Hg3Al2Se6 (No. 146)
functional: ML-r²SCAN
non-SOC r2SCAN band gap: 1.01 eV

ZnIn2Po3S (No. 1)
functional: ML-r2SCAN+rVV10 and r2SCAN
max. thickness-mode k²: 1.08 %

CaInNi2Ga4 (No. 38)
functional: ML-r²SCAN
bulk modulus −V(∂P/∂V): 81 GPa

NaLaTa2O7 (Imma), at 300 K
functional: ML-r²SCAN
median free path ℓ of the phonons that carry heat: 5.2 nm